# Output of a DFT surrogate for known or invented materials (not calculations)

formula, symmetry, system, functional, remark, result
amorphous Ca62P32Si6, -, -, ML-DFT-r2SCAN, a learned potential made the glass, energy of formation -0.80 eV atom⁻¹
alpha-chromium, -, dilute V dopant, ML-DFT-r2SCAN, -, heat of solution with respect to the pure elemental solute 0.17 eV
Hg4TeS3, Pmn21, -, ML-DD-RSH-CAM with spin-orbit coupling, -, predicted E_gap 0.34 eV
junction between β-(AlₓGa₁₋ₓ)₂O₃ (x = 0.375) and β-AlGaO₃ (substrate: β-In₀.₂₅Ga₁.₇₅O₃(−201)), -, -, an ML model of a dielectric-dependent hybrid + SOC, this method failed a lab check, conduction-band edge of β-AlGaO₃ above that of β-Al₀.₇₅Ga₁.₂₅O₃ 0.25 eV
Tl2BAlP4, I-4, -, ML-r²SCAN+rVV10, -, bulk modulus B 83 GPa
Pt₃In/AlAs (001) contact, -, -, ML-DFT-r2SCAN, -, interfacial energy γ -0.08 J m⁻²
Li(110) on Co-ended CoSi(111) (FeSi structure), -, -, ML-r²SCAN+rVV10, this method failed a lab check, separation work 2.42 J m⁻²
Co₂Na₂O₆Pd, C2/m, -, ML-r²SCAN+U, -, effective mass (holes) 5.2 m0